These calculated values have been blurred a little, so none is exact

HfSiO4 (I41/amd), interstitial F atom, q = +1, zircon-type
functional: approximate r2SCAN
migration barrier (along [1 0 0]): 1.69 eV

4H-SiC, C-site vacancy neighboring vanadium substituting for Si
functional: approximate HSE06
binding energy Eb (Fermi energy at mid-gap, isolated defects minus complex): 2.1 eV

monoclinic HfO2, single Zr atom replacing Hf adjacent to the F_i defect
functional: approximate HSE06
remark: the host may rearrange around Zr_Hf–F_i(0); Zr_Hf–F_i can rearrange into a lower defect
energy of the 0/-1 transition above the valence band top: 1.38 eV

SiGe, ordered as zinc blende (the real alloy is random), interstitial F next to interstitial O
functional: approximate HSE06
+1/-1 ionization level above the VBM: 0.76 eV